Formula  Space group  System  Theory  Remark  Result
Sc2Mg(H2P2O7)2·2H2O  P-1  -  ML-DFT (r2SCAN)  without LO-TO splitting  maximum zone-center phonon frequency (no LO-TO splitting) 3624 cm-1
orthorhombic Bi24O41Ta2  No. 16  -  ML-hybrid DFT (HSE06)  -  predicted E_gap 2.63 eV
trigonal AlAsSi4  No. 147  (0001)-oriented surface  an ML model of the study of adsorption in HSE06+D4 (starting from r²SCAN's structures)  -  O adsorption energy (HSE06+D4) -0.45 eV
amorphous 72.8SiO2-15.6In2O3-11.6ZnO (mol%)  -  -  ML-r²SCAN+rVV10  a learned potential made the glass  mass density (ρ) 3.68 g cm⁻³
monoclinic As2BiH7Li2N2Sr3  No. 14  -  ML-r²SCAN and r²SCAN+rVV10  -  optical dielectric constant 6.09
a-Si0.73Sr0.13B0.09Ge0.05O1.132N0.462  -  -  ML-r²SCAN+rVV10  a learned potential made the glass  Young modulus 89 GPa
PdSn3 on a CdSe(000-1) substrate  -  -  ML-DFT (r2SCAN)  -  interface energy E_int 0.44 J/m^2
BiLa in contact with a-HfSiO4  -  -  ML-DFT (r2SCAN)  a learned potential made the glass  work of separation with slabs frozen at the interface geometry 1.54 J/m^2
orthorhombic CaSc2O4(001) on hexagonal ZnO(0001)A, fit 2  -  -  ML-r²SCAN+rVV10 with HSE06 band edges  -  valence band step from ZnO to CaSc2O4 -0.30 eV
orthorhombic N4SnTi2  No. 74  neutral vacant N site (VN), N-rich limit  ML-DFT (r2SCAN)  -  formation enthalpy 1.02 eV
tetragonal silver selenide  No. 87  Au at the Ag position (AuAg)  an ML model of the study of a defect (r²SCAN, against HSE06's band edges)  further charges may be stable  E_f(defect) at E_F = (E_V + E_C)/2 for the most favorable chemical potentials 0.34 eV
interface of KTa0.75Nb0.25O3 with BiGaO3, (001) orientation, at the in-plane lattice constant of CaSnO3  -  -  an ML model of a dielectric-dependent hybrid + SOC  this method failed a lab check  valence band step from BiGaO3 to KTa0.75Nb0.25O3 -0.97 eV
SiO2/HfO2 (amorphous, oxide dipole layer with Sr/Ta = 75/25)  -  -  ML-DFT (r2SCAN)  a learned potential made the glass; this method failed a lab check; the HfO2 is largely crystalline  V_t shift -0.932 V
a-Si0.72La0.14Ba0.14O0.716N0.716  -  -  ML-r²SCAN+rVV10  a learned potential made the glass  formation energy -2.17 eV per atom
YMnIrZn2  I-4m2  -  ML-DFT (r2SCAN)  -  shear modulus of elasticity 33.9 GPa
monoclinic CrO6Yb2  No. 15  neutral vacant O site (VO), O-rich limit  ML-DFT (r2SCAN)  -  formation enthalpy 2.05 eV
triclinic C4H7GaO8  No. 1  -  ML-r²SCAN+rVV10  -  formation enthalpy -1.07 eV per atom
Sb(0001) coating on trigonal boria-type B2O3(01−11)  -  -  ML-r²SCAN+rVV10 with HSE06 band edges  -  barrier height Φ_Bn 3.17 eV
ZrC on a GaAs(110) substrate  -  -  ML-r²SCAN with HSE06 band edges  this method failed a lab check  barrier height Φ_Bn 0.48 eV
rhombohedral Ge2Ho2Se9Tl2  No. 148  at 300 kelvin  ML-r²SCAN+rVV10  -  κ_lat without phonon-isotope scattering 0.47 W/m·K
trigonal CsHf8N11  No. 164  -  ML-r²SCAN+rVV10  -  predicted E_gap 1.97 eV
Ca2N/1L PdSe2 junction  -  -  ML-r²SCAN+rVV10  -  unrelaxed interfacial cleavage energy 2.68 J/m^2
Cr(110) coating on C40-type VSi2(11−21)  -  -  ML-r²SCAN+rVV10  this method failed a lab check  interfacial cleavage energy 4.08 J/m^2
triclinic Co4Ni8Pd3Pt3  No. 2  -  ML-DFT (r2SCAN)  -  ħω_p 4.85 eV
hexagonal Ir2RuZn9  No. 194  (0001)-oriented surface  ML-DFT (r2SCAN)  -  H adsorption energy (r2SCAN) -0.49 eV
monoclinic BaK2O6Pu  No. 14  Pu interstitial (Pu_i), under the most favorable growth conditions for the defect  ML-r²SCAN with HSE06 band edges  further charges may be stable  ΔH_f (E_F = E_VBM + E_g/2) 2.26 eV
TaIr on a GaP(100) substrate  -  -  ML-DFT (r2SCAN)  -  interface energy E_int 1.10 J/m^2
monoclinic IrSiY2  No. 11  -  ML-r²SCAN+rVV10  -  B_0 100 GPa
orthorhombic AuK3Sn4  No. 59  (001)-oriented surface, from the bulk band edges  ML-DFT (r2SCAN)  -  valence band maximum below the vacuum level 2.76 eV
monoclinic Ge2NiO6Sr  No. 15  (010)-oriented surface  ML-DFT (r2SCAN)  -  valence band maximum below the vacuum level 6.11 eV
monoclinic Mg2OSc6  No. 14  (010)-oriented surface  ML-r²SCAN+rVV10  -  work function Φ 3.37 eV
interface of InGaAs (68.75% In) with In0.1875Al0.0625Ga0.75As0.75Sb0.25, (001) orientation, at the in-plane lattice constant of InP  -  -  ML-HSE06 + SOC  this method failed a lab check  valence band step from In0.1875Al0.0625Ga0.75As0.75Sb0.25 to In0.6875Ga0.3125As -0.18 eV